Task: estimate the ML-DFT-HSE06 result for NaLaCrAsO6 [P2_1/m].
Answer: ion-clamped dielectric constant 4.16

Q: What does ML-DFT-r2SCAN give for Ir3Ba on an a-Al2O3 substrate, with 4.5 O/nm² at the interface (remark: a learned potential made the glass)?
A: The unrelaxed work of separation is 1.80 J m⁻².

Task: estimate the ML-DFT-r2SCAN result for H2CO3 [P2_1/m].
Answer: ion-clamped dielectric constant (r²SCAN) 2.32

Task: estimate the ML-DFT-r2SCAN result for SrLa5Mg6 [Immm].
Answer: plasma energy 2.37 eV

Task: estimate the ML-DFT-r2SCAN result for Sc4IrIn3 [Pbca].
Answer: shear modulus 42.2 GPa

Q: What does ML-r2SCAN+U+rVV10 give for CrTiTaO6 [Cmm2]?
A: The m_e* is 1.51 m_0.

Task: estimate the ML-DFT-r2SCAN result for SrGa3Sb3S16O13 [P-1].
Answer: ion-clamped dielectric constant (r²SCAN) 4.04

Q: What does ML-HSE06+SOC give for In0.625Ga0.375P/AlAs0.375Sb0.625 on InP(001) (remark: this method failed a lab check)?
A: The conduction band lineup (second layer measured from the first layer) is 0.51 eV.

Task: estimate the ML-DFT-HSE06 result for Al on Mg's site in Mg3ZnSe4 [P-43m] (remark: further charges may be stable).
Answer: (+/0) CTL above the VBM 3.24 eV

Q: What does ML-DFT-r2SCAN give for the (20-1) surface of Ni4RhPd4 [Cm]?
A: The workfunction is 4.76 eV.

Q: What does ML-r2SCAN+U and HSE06 give for RaCuFeF7 [Cc]?
A: The static dielectric constant is 9.9.

Task: estimate the ML-DFT-HSE06 result for the (100) surface of YAlGeO5 [Pbam] (from the bulk band edges).
Answer: IP 7.53 eV